Predictions of a model fitted to DFT for real and hypothetical materials (not calculations)

ML-r2SCAN+rVV10 with HSE06 band edges run on monolayer MoSSe (S side down) on Nb2CS2 (remark: this method failed a lab check) finished: Schottky barrier height for electrons = 1.20 eV
ML-r2SCAN+rVV10 with HSE06 band edges run on ML BiOI contacted by NiSi2(111) (remark: this method failed a lab check) finished: Schottky barrier height for electrons = -0.25 eV
ML-r2SCAN+rVV10 with HSE06 band edges run on ML BiOBr contacted by PdTe2 (remark: this method failed a lab check) finished: Schottky barrier height for electrons = -0.07 eV
ML-r2SCAN+rVV10 with HSE06 band edges run on ML PtTe2 contacted by PtTe (remark: this method failed a lab check) finished: Schottky barrier height for electrons = 0.79 eV